Learned estimates of DFT results for possibly hypothetical materials (not calculations)

ML-HSE06 + spin-orbit coupling run on GaSb/AlAs1−xPx (x = 0.375) heterojunction (substrate: GaAs(001)) (remark: this method failed a lab check) finished: conduction band offset (AlAs0.625P0.375 relative to GaSb) = -0.23 eV
ML-HSE06 + spin-orbit coupling run on InxGa1−xP (x = 0.125)/In0.5Ga0.5As0.875P0.125 heterojunction (substrate: GaAs(110)) (remark: this method failed a lab check) finished: conduction band offset (In0.5Ga0.5As0.875P0.125 relative to In0.125Ga0.875P) = -0.40 eV
ML-HSE06 + spin-orbit coupling run on In0.4375Al0.5625As/In0.5Ga0.5As0.3125P0.6875 on GaAs(001) (remark: this method failed a lab check) finished: conduction band offset (In0.5Ga0.5As0.3125P0.6875 relative to In0.4375Al0.5625As) = -0.20 eV
ML-HSE06 + spin-orbit coupling run on AlAs0.6875Sb0.3125/In0.75Ga0.25As0.625P0.375 on AlAs(001) (remark: this method failed a lab check) finished: conduction band offset (In0.75Ga0.25As0.625P0.375 relative to AlAs0.6875Sb0.3125) = -0.46 eV